formula  space group  system  functional  result
ScLaO₃  R3̄c  (0001)-oriented surface  ML-RPBE  RPBE adsorption energy of CO -0.48 eV
ZnBe2Se3  R3m  (02-21) surface  ML-r²SCAN  r²SCAN adsorption energy of F 0.21 eV
NiYSb₄  Cmcm  (0 1 0)-oriented surface  ML-r²SCAN  r²SCAN adsorption energy of N 0.71 eV
Mg₂GeSiP₄  I4̄  (1 0 0)-oriented surface  an ML model of the study of adsorption in HSE06 (starting from r²SCAN's structures)  DFT-HSE06 adsorption energy of atomic oxygen -1.07 eV
EuMn4Si3  P4/mmm  (102) surface  ML-RPBE  RPBE adsorption energy of H -0.44 eV
Ru₁₄FeMn  Amm2  (1 3 1)-oriented surface  ML-r²SCAN  r2SCAN-calculated adsorption energy E_ads for HCOO -2.02 eV
Ba6Au5Sn  C222  (510) surface  an ML model of the study of adsorption in HSE06 (starting from r²SCAN's structures)  DFT-HSE06 adsorption energy of atomic hydrogen -0.38 eV
GdSi  Pm-3m  (110) surface  ML-RPBE  RPBE adsorption energy of OH -1.45 eV